triclinic AuAg<sub>3</sub>Ga<sub>4</sub>Se<sub>3</sub>S<sub>5</sub> in P-1, #2, missing Ga atom (VGa); ML-HSE06 hybrid DFT (remark: further charges may be stable); trap level E<sub>t</sub> − E<sub>v</sub> (0/1-) 0.44 eV
LaNiAgO6 in P-31c, (0001) surface, from the bulk band edges; ML-HSE06 hybrid DFT; ionization energy 6.60 eV
Mo<sub>5</sub>Si<sub>3</sub> on InP (001); ML-r2SCAN with HSE06 band edges (remark: this method failed a lab check); n-SBH 0.39 eV
CsAlH2 in Cmcm; ML-HSE06 hybrid DFT; predicted bandgap 1.35 eV
amorphous SiHfAlO<sub>x</sub>N<sub>y</sub> (Si:Hf:Al = 45:37:18, O:N = 78:22); ML-r2SCAN+rVV10 (remark: a learned potential made the glass); energy of formation from the elements -2.80 eV atom⁻¹
Fm-3m Pt(100) on P-31m BaSb2O6(11-20); ML-r2SCAN+rVV10 (remark: this method failed a lab check); ideal work of separation 1.65 J/m2
monoclinic CrZnTeS<sub>3</sub>O<sub>3</sub> in C2/c, #15; ML-r2SCAN meta-GGA; effective mass of a hole (m*<sub>h</sub>) 5.0 m_0
monoclinic NaSi<sub>2</sub>As<sub>3</sub> in Cc, #9, missing Si atom (VSi), in the growth that favours it most; ML-r2SCAN with HSE06 band edges (remark: further charges may be stable); defect formation energy at mid-gap 1.29 eV
ML ZrS<sub>2</sub> supported on IrO<sub>2</sub> (110); ML-r2SCAN+rVV10; unrelaxed work of adhesion 0.37 J/m2
monoclinic MgSeO<sub>4</sub>·H<sub>2</sub>O in C2/c, #15, at 300 K; ML-r2SCAN meta-GGA; lattice thermal conductivity without isotope scattering 3.5 W/mK
orthorhombic Ir<sub>2</sub>MgPr<sub>2</sub> in Immm, #71, neutral missing Pr atom (VPr), Pr-rich; ML-r2SCAN meta-GGA; defect formation energy 3.17 eV
GaAs/Al0.9375Ga0.0625As0.6875Sb0.3125 on InAs(110); ML-HSE06 + spin-orbit coupling (remark: this method failed a lab check); electron barrier from GaAs into Al<sub>0.9375</sub>Ga<sub>0.0625</sub>As<sub>0.6875</sub>Sb<sub>0.3125</sub> 1.01 eV
BiRhF6 in R-3, (01-12) surface, from the bulk band edges; ML-r2SCAN meta-GGA; ionization energy 7.19 eV
amorphous Ta<sub>0.65</sub>Bi<sub>0.21</sub>Hf<sub>0.14</sub>O<sub>2.22</sub>; ML-r2SCAN with HSE06's shift (remark: a learned potential made the glass; this method failed a lab check); predicted band gap energy by the Tauc method 4.38 eV
amorphous SiO2/HfO2 with an oxide layer of 75% Na and 25% Tm; ML-r2SCAN meta-GGA (remark: a learned potential made the glass; this method failed a lab check; the HfO2 is largely crystalline); ΔVt -1.340 V
orthorhombic Cd<sub>6</sub>Nb<sub>2</sub>H<sub>5</sub>F<sub>15</sub> (110) surface in Ima2, #46; ML-r2SCAN+rVV10; ionization energy 4.31 eV
monoclinic CaMg<sub>2</sub>Si<sub>2</sub> in Pm, #6; ML-r2SCAN meta-GGA; shear modulus 38.1 GPa
LiSnSeF in P4/nmm; ML-r2SCAN meta-GGA; effective mass of a hole (m*<sub>h</sub>) 0.299 m_0
Zr<sub>5</sub>Si<sub>3</sub> on Ge (110); ML-r2SCAN with HSE06 band edges (remark: this method failed a lab check); n-SBH 0.52 eV
trigonal AlGe<sub>2</sub>O<sub>2</sub> in P-3m1, #164; ML-r2SCAN meta-GGA; predicted bandgap 0.00 eV
β-(Al<sub>x</sub>Ga<sub>1−x</sub>)<sub>2</sub>O<sub>3</sub> (x = 0.75)/β-AlGaO<sub>3</sub> interface, strained to β-AlIn<sub>0.25</sub>Ga<sub>0.75</sub>O<sub>3</sub> (−201); an ML model of a dielectric-dependent hybrid + spin-orbit coupling (remark: this method failed a lab check); electron barrier from β-Al<sub>1.5</sub>Ga<sub>0.5</sub>O<sub>3</sub> into β-AlGaO<sub>3</sub> -0.37 eV
Mo (110)–CoSi (001) interface; ML-r2SCAN+rVV10 (remark: this method failed a lab check); ideal work of separation 4.52 J/m2
cubic ThTe (110) on orthorhombic SrHfO<sub>3</sub> (010), fit 2; ML-r2SCAN+rVV10 with HSE06 band edges (remark: this method failed a lab check); n-SBH 0.89 eV
hexagonal MgMoN<sub>2</sub> (0001) on orthorhombic BaSi<sub>2</sub>O<sub>5</sub> (100); ML-r2SCAN+rVV10 with HSE06 band edges; hole barrier from MgMoN<sub>2</sub> into BaSi<sub>2</sub>O<sub>5</sub> 5.83 eV
amorphous SiLaTiO<sub>x</sub>N<sub>y</sub> (Si:La:Ti = 75:19:6, O:N = 60:40); ML-r2SCAN meta-GGA (remark: a learned potential made the glass); predicted energy gap including band tails 2.39 eV
BaCa2Sb2 in P-3m1; ML-r2SCAN and r2SCAN+rVV10; static dielectric constant 12.5
amorphous Si<sub>0.12</sub>As<sub>0.29</sub>Se<sub>0.59</sub>; ML-r2SCAN+rVV10 (remark: a learned potential made the glass); modulus of elasticity in tension 13.6 GPa
Se6H9ClTaN2S4 in P-1; ML-r2SCAN+rVV10; heat of formation -0.35 eV atom⁻¹
Nb2AlB6 in Pm, (001) surface; ML-r2SCAN meta-GGA; F adsorption energy (r2SCAN) -1.72 eV
In<sub>0.375</sub>Ga<sub>0.625</sub>As<sub>0.625</sub>P<sub>0.375</sub>/Al<sub>x</sub>Ga<sub>1−x</sub>As (x = 0.4375) interface, strained to GaAs (001); ML-HSE06 + spin-orbit coupling (remark: this method failed a lab check); electron barrier from In<sub>0.375</sub>Ga<sub>0.625</sub>As<sub>0.625</sub>P<sub>0.375</sub> into Al<sub>0.4375</sub>Ga<sub>0.5625</sub>As 0.49 eV
ML WSi<sub>2</sub>N<sub>4</sub> supported on Pt<sub>3</sub>Sn (111); ML-r2SCAN+rVV10; unrelaxed work of adhesion 0.48 J/m2
amorphous Al<sub>0.55</sub>Si<sub>0.38</sub>Ta<sub>0.07</sub>O<sub>1.76</sub>; ML-r2SCAN+rVV10 (remark: a learned potential made the glass); energy of formation from the elements -3.07 eV atom⁻¹